# ML estimates for possibly hypothetical materials (not first-principles results)

ErSi/SiGe (100) contact / ML-DFT-r2SCAN / interfacial energy 0.86 J/m^2